ML-r2SCAN meta-GGA predicts that a molybdenum monoboride contact on zinc sulfide (110) has an interface energy E_int of 1.95 J m⁻².
ML-r2SCAN meta-GGA predicts that a MgAu contact on Cd₂SeTe(110) has an interface energy E_int of 0.22 J m⁻².